These calculated values have been blurred a little, so none is exact

We ran approximate HSE06 on the Ba_Hf-C_O pair in monoclinic HfO2 (remark: the host may rearrange around Ba_Hf–C_O(+4); Ba_Hf–C_O(+4) may not be converged) and found that its thermodynamic +4/+2 level above the valence band is 2.27 eV.
When B substituting for Si as a nearest neighbour of Al at a site normally held by Si in β-Si3N4 (P63/m) is calculated with approximate HSE06, the (0/-1) level measured from the valence band maximum is 1.23 eV.
When the Sr_Hf substitutional defect and the Ti_Hf substitutional defect side by side in Hf0.5Zr0.5O2 in hafnia's polar orthorhombic form, with Hf and Zr in alternate (001) planes is calculated with approximate HSE06 (remark: the host may rearrange around Sr_Hf–Ti_Hf(+1); a lower state of Sr_Hf–Ti_Hf(+1) may be missing; the host may rearrange around Sr_Hf–Ti_Hf(0)), the position of the +1/0 level above the VBM is 0.67 eV.
We ran approximate HSE06 on carbon on the aluminum site next to gallium in place of one aluminum atom in α-Al2O3 (remark: C_Al–Ga_Al(-4) has rearranged away from the named sites; the host may rearrange around C_Al–Ga_Al(-4); C_Al–Ga_Al(-4) may not be converged; C_Al–Ga_Al(-5) can rearrange into a lower defect; C_Al–Ga_Al(-5) has rearranged away from the named sites; the host may rearrange around C_Al–Ga_Al(-5); some electrons of C_Al–Ga_Al(-5) may be the host's own; C_Al–Ga_Al(-5) may not be converged) and found that its transition level above valence band (-4/-5) is 7.49 eV.
When C on the N sublattice with Ga occupying one Al site as its nearest neighbour in wurtzite AlN is calculated with approximate HSE06, the (+1/0) level measured from the valence band maximum is 1.03 eV.